ML estimates for known or invented materials

Q: What does ML-r2SCAN meta-GGA give for a neutral oxygen vacancy (VO) in Mg₃CaO₄ (P6̄2c) (O-rich)?
A: The defect formation energy is 6.8 eV.

Task: estimate the ML-r2SCAN meta-GGA result for a neutral phosphorus vacancy (VP) in MnNb₂₄Si₂PPd₃ (Fm3̄m) (P-rich).
Answer: defect formation energy 4.2 eV

Task: estimate the ML-r2SCAN meta-GGA result for a neutral gallium vacancy (VGa) in GaIr₃Zr₃Si₂ (P6̄2m) (Ga-rich).
Answer: defect formation energy 2.1 eV

Q: What does ML-r2SCAN meta-GGA give for a neutral titanium vacancy (VTi) in Sn₂BeTi (P4/nmm) (Ti-rich)?
A: The defect formation energy is 1.4 eV.

Q: What does ML-r2SCAN meta-GGA give for a neutral nitrogen vacancy (VN) in MnZr₄N₂ (Cmcm) (N-rich)?
A: The defect formation energy is 4.2 eV.

Task: estimate the ML-r2SCAN meta-GGA result for a neutral sulfur vacancy (VS) in Cu₅Si₂S (P1̄) (S-rich).
Answer: defect formation energy 1.9 eV

Task: estimate the ML-r2SCAN meta-GGA result for a neutral Al vacancy in Ir3Al4 (Ia-3d) (Al-rich).
Answer: defect formation energy 2.3 eV

Q: What does ML-r2SCAN meta-GGA give for a neutral Ag vacancy in AgSbS (Pnma) (Ag-rich)?
A: The defect formation energy is 0.2 eV.

Task: estimate the ML-r2SCAN meta-GGA result for a neutral dysprosium vacancy (VDy) in Pt₂DySi₂ (P4/nmm) (Dy-rich).
Answer: defect formation energy 4.4 eV

Task: estimate the ML-r2SCAN meta-GGA result for a neutral oxygen vacancy (VO) in Cu₂Hf₂Sr₄B₂O₁₃ (P4̄m2) (O-rich).
Answer: defect formation energy 2.8 eV

Q: What does ML-r2SCAN meta-GGA give for a neutral iridium vacancy (VIr) in Ir₂TaZrLa (P4mm) (Ir-rich)?
A: The defect formation energy is 3.2 eV.

Q: What does ML-r2SCAN meta-GGA give for a neutral Si vacancy in HgZn5Si6As12 (I-4) (Si-rich)?
A: The defect formation energy is 2.2 eV.

Q: What does ML-r2SCAN+rVV10 give for a neutral vanadium vacancy (Vac(V)) in V₂Te₃ (R3̄) (V-rich)?
A: The defect formation energy is 1.7 eV.

Q: What does ML-r2SCAN+rVV10 give for a neutral barium vacancy (VBa) in Ba₂Cd₄Bi₂Te₂Pd₅ (Pm) (Ba-rich)?
A: The defect formation energy is 4.1 eV.

Task: estimate the ML-r2SCAN meta-GGA result for a neutral Zn vacancy in ZnPt2 (Fd-3m) (Zn-rich).
Answer: defect formation energy 1.6 eV

Task: estimate the ML-r2SCAN meta-GGA result for a neutral Fe vacancy in ScFeIn2 (Cmcm) (Fe-rich).
Answer: defect formation energy 0.2 eV

Task: estimate the ML-r2SCAN meta-GGA result for a neutral strontium vacancy (VSr) in Sc₂Sr₂B₄O₁₁ (P1̄) (Sr-rich).
Answer: defect formation energy 10.6 eV

Task: estimate the ML-r2SCAN meta-GGA result for a neutral Mn vacancy in CaMgMnP2 (P3m1) (Mn-rich).
Answer: defect formation energy 2.3 eV

Q: What does ML-r2SCAN meta-GGA give for a neutral oxygen vacancy (VO) in TbLiP₄O₁₂ (C2/c) (O-rich)?
A: The defect formation energy is 4.1 eV.

Task: estimate the ML-r2SCAN meta-GGA result for a neutral lanthanum vacancy (VLa) in Sn₂PdLa (Cmcm) (La-rich).
Answer: defect formation energy 3.7 eV

Q: What does ML-r2SCAN meta-GGA give for a neutral Sn vacancy in MgFeSn (P4/nmm) (Sn-rich)?
A: The defect formation energy is 1.9 eV.

Q: What does ML-r2SCAN meta-GGA give for a neutral manganese vacancy (VMn) in Cu₅Mn₃ (Cmmm) (Mn-rich)?
A: The defect formation energy is 1.2 eV.

Task: estimate the ML-r2SCAN meta-GGA result for a neutral lanthanum vacancy (VLa) in Ga₂RuLa (Pnma) (La-rich).
Answer: defect formation energy 3.4 eV

Task: estimate the ML-r2SCAN+rVV10 result for a neutral Bi vacancy in MgZn3Bi8Te16 (R-3m) (Bi-rich).
Answer: defect formation energy 2.0 eV